Machine-learning estimates, not calculations

| crystal | method | remark | work of separation [J/m²] |
|---|---|---|---|
| hexagonal Tb(10-10) deposited on cubic RbI(100) | surrogate r²SCAN+rVV10 | this method failed a lab check: work of separation | 0.25 |
| tetragonal SrMoO4(001) deposited on orthorhombic Bi2GeO5(100) | surrogate r²SCAN+rVV10 | - | 1.07 |
| cubic TiW(111) [bcc (111)] deposited on tetragonal Th2N2Te(103) | surrogate r²SCAN+rVV10 | this method failed a lab check: work of separation | 2.05 |
| cubic Fe(100) deposited on orthorhombic NiB(111) | surrogate r²SCAN+rVV10 | - | 4.56 |
| cubic PdSb2(111) deposited on rhombohedral TlSbTe2(0001) | surrogate r²SCAN+rVV10 | this method failed a lab check: work of separation | 1.01 |
| tetragonal Gd2BiO2(001) deposited on cubic VIr3(111) | surrogate r²SCAN+rVV10 | - | 3.53 |
| interface between RuAl(110) and Ti-terminated Ti2SnC(0001) | surrogate r²SCAN+rVV10 | this method has passed no lab check, and failed one on pairs that react | 4.88 |
| P63/mmc Ru(0001) on P-31m InSiTe3(0001) | surrogate r²SCAN+rVV10 | this method failed a lab check: work of separation | 1.83 |